| formula | space group | method | plasma frequency [eV] |
|---|---|---|---|
| orthorhombic CrFeCo2 | Amm2 | ML-r2SCAN | 3.59 |
| orthorhombic ScRuAl4 | Pmma | ML-r2SCAN | 3.42 |
| VSi3Ni13Mo4Au | C2/m | ML-r2SCAN | 2.22 |
| Li13In3 | Fd-3m | ML-r2SCAN | 3.99 |
| monoclinic Mg6Pt5Ge | P2/m | ML-r2SCAN | 5.71 |
| tetragonal CaPt3Sb | I4mm | ML-r2SCAN | 3.84 |
| orthorhombic La6RuAu5 | Immm | ML-r2SCAN | 3.93 |
| tetragonal Ca3IrPt | P4/mmm | ML-r2SCAN | 3.84 |
| rhombohedral ordered Mg0.5Zn4.5Al | R-3m | ML-r2SCAN | 6.53 |
| orthorhombic TaTiAl3W | Cmmm | ML-r2SCAN | 4.17 |
| cubic Y10In9Ag3Rh6Au4 | P23 | ML-r2SCAN | 2.11 |
| Zn6Mg12Sb | R-3m | ML-r2SCAN | 4.41 |